Estimates for ideal, clean interfaces

When cubic SnF3(110) covered by orthorhombic Fe3Al2Si4(010) is calculated with ML-r2SCAN+rVV10 (remark: this method failed a lab check: work of separation), the work of separation (WoS) is 2.1 J/m².
When monoclinic Hf2Te(001) covered by cubic NiMnSb(100) is calculated with ML-r2SCAN+rVV10, the work of separation (WoS) is 1.9 J/m².
We ran ML-r2SCAN+rVV10 on cubic AlP(100) covered by orthorhombic Sr3As4(010) and found that its work of separation (WoS) is 1.2 J/m².
We ran ML-r2SCAN+rVV10 on hexagonal YB2(11-20) covered by cubic SrHg(110) and found that its work of separation (WoS) is 2.1 J/m².
We ran ML-r2SCAN+rVV10 on face-centered cubic Pt(111) covered by AlB2-type ThNi2(0001) and found that its work of separation (WoS) is 4.7 J/m².
We ran ML-r2SCAN+rVV10 on P6/mmm YCu5(0001) on Pmmn Ag3Sn(001) and found that its work of separation (WoS) is 2.6 J/m².
When tetragonal Mn2Au(001) covered by tetragonal CoPt(001) is calculated with ML-r2SCAN+rVV10, the work of separation (WoS) is 4.4 J/m².
When FeB-type ZrGe(010) covered by monoclinic Cu6Sn5(001) is calculated with ML-r2SCAN+rVV10, the work of separation (WoS) is 2.3 J/m².
We ran ML-r2SCAN+rVV10 on cubic SrCl2(111) covered by t-HfO2(001) and found that its work of separation (WoS) is 0.4 J/m².
We ran ML-r2SCAN+rVV10 on cubic HgF2(100) covered by tetragonal Pt2Si(100) (remark: this method failed a lab check: work of separation) and found that its work of separation (WoS) is 2.1 J/m².
We ran ML-r2SCAN+rVV10 on cubic ScSb(100) covered by cubic YPd3(110) and found that its work of separation (WoS) is 2.6 J/m².
When Pc Ag2ZnSiO4(010) on I-42d AgInSe2(110) is calculated with ML-r2SCAN+rVV10, the work of separation (WoS) is 0.7 J/m².
When β-BaCu4S3(010) covered by cubic TiIr3(100) is calculated with ML-r2SCAN+rVV10 (remark: this method failed a lab check: work of separation), the work of separation (WoS) is 2.2 J/m².
We ran ML-r2SCAN+rVV10 on CuPd(110) on top of rock salt-type MgO(110) (remark: this method failed a lab check: a work of adhesion's change between two substrates) and found that its interfacial cleavage energy is 2 J/m².
When trigonal MgI2(01-11) covered by tetragonal NbRu(110) is calculated with ML-r2SCAN+rVV10 (remark: this method failed a lab check: work of separation), the work of separation (WoS) is 1.1 J/m².
We ran ML-r2SCAN+rVV10 on orthorhombic Pb2OClF(010) covered by hexagonal Pt2Si3(10-10) (remark: this method failed a lab check: work of separation) and found that its work of separation (WoS) is 0.4 J/m².
When Cmcm YGe(001) on P63/mmc Zr(0001) is calculated with ML-r2SCAN+rVV10, the work of separation (WoS) is 2.6 J/m².
We ran ML-r2SCAN+rVV10 on Ca(111) on N-ended MoN(11−20) (δ-MoN structure) (remark: this method has passed no lab check, and failed one on pairs that react) and found that its interfacial cleavage energy is 2.6 J/m².
When Pnma PtSi(100) on I4/mcm Ta2B(001) is calculated with ML-r2SCAN+rVV10, the work of separation (WoS) is 4.2 J/m².
When Fm-3m PtIn2(111) on P-3m1 La2O2S(0001) is calculated with ML-r2SCAN+rVV10 (remark: this method failed a lab check: work of separation), the work of separation (WoS) is 0.7 J/m².
When Pm-3m LaMg(110) on Pm-3m ScAl3(100) is calculated with ML-r2SCAN+rVV10, the work of separation (WoS) is 2.3 J/m².
When rhombohedral ZnTiO3(0001) covered by trigonal AlPO4(0001) is calculated with ML-r2SCAN+rVV10, the work of separation (WoS) is 2 J/m².
We ran ML-r2SCAN+rVV10 on rhombohedral RbHoO2(0001) covered by L12 ThRh3(111) (remark: this method failed a lab check: work of separation) and found that its work of separation (WoS) is 0.4 J/m².